Output of a DFT surrogate:

Formula	Space group	Case	Theory	Remark	(0/1+) CTL above the VBM [eV]
SiO₂	P3₂21, trigonal	carbon-on-silicon substitution	ML-DFT-HSE06	further charges may be stable	1.08
ZrS₂	R-3m, rhombohedral	vanadium-on-zirconium substitution	ML-r2SCAN+rVV10 with HSE06 band edges	further charges may be stable	0.46
Bi₄CdO₉	P2₁/m, monoclinic	oxygen vacancy defect	ML-r2SCAN with HSE06 band edges	further charges may be stable	1.24
C₃₂H₂₈F₆N₈O₄Pd	P-1, triclinic	fluorine vacancy defect	ML-r2SCAN+rVV10 with HSE06 band edges	further charges may be stable	0.51
Tb2Ti2O5S2	I4/mmm	Zr on Tb's site	ML-DFT-HSE06	further charges may be stable; 4f levels left out	1.93
NaMgScMoO₆	P2₁, monoclinic	aluminum-on-magnesium substitution	ML-r2SCAN with HSE06 band edges	further charges may be stable	3.35
Y₆MoO₁₂	R-3, rhombohedral	zirconium-on-yttrium substitution	ML-DFT-HSE06	further charges may be stable	2.68
Ca₂Ta₂O₇	C2/m, monoclinic	copper-on-oxygen substitution	ML-DFT-HSE06	further charges may be stable	3.73
Ge2SiAs3	C2/m	Te on As's site	ML-DFT-HSE06	further charges may be stable	1.05
BaBiSbO₆	P-31c, trigonal	chlorine-on-oxygen substitution	ML-DD-RSH-CAM	further charges may be stable	3.85
CaAl₂O₄	P2₁/m, monoclinic	fluorine-on-oxygen substitution	ML-DFT-HSE06	further charges may be stable	6.24